glassy Al<sub>2</sub>O<sub>3</sub>-La<sub>2</sub>O<sub>3</sub>-TiO<sub>2</sub> (30.2 mol% La<sub>2</sub>O<sub>3</sub> and 11.3 mol% TiO<sub>2</sub>, balance Al<sub>2</sub>O<sub>3</sub>) by ML-r²SCAN (remark: a learned potential made the glass) => energy of formation per atom -3.34 eV atom⁻¹
glassy Se<sub>57</sub>As<sub>23</sub>Sb<sub>20</sub> by ML-r²SCAN+D3 (remark: a learned potential made the glass) => energy of formation per atom -0.09 eV atom⁻¹